ML-r2SCAN gives monoclinic WCuSi2 (P21/m, monoclinic) an interband ε2 (0.75 eV) of 20.
ML-r2SCAN+rVV10 predicts that tetragonal Sr4NTe2 (I4/mmm, tetragonal) has an interband ε2 (0.75 eV) of 8.